A fitted model's guesses for materials that may not exist (not simulated directly).

ML-r2SCAN+U gives Ba3V(TeO4)2 (space group P-3m1) an electron effective mass of 1.10 electron masses.
ML-DFT (r2SCAN) predicts that SrB2S3O13 (space group Pnma) has an electron effective mass of 0.60 electron masses.
ML-DFT (r2SCAN) gives Er4GaSbS9 (space group Aea2) an electron effective mass of 2.55 electron masses.
ML-r2SCAN+rVV10 gives SrSb2F12 (space group P-1) an electron effective mass of 0.80 electron masses.